A fitted model's guesses for possibly hypothetical materials

| Crystal | Symmetry | Method | Position of filled surface states above the valence band edge [eV] |
|---|---|---|---|
| (110)-oriented triclinic Tb2SrGe4O12 surface | No. 2 | ML-r2SCAN meta-GGA | 0.55 |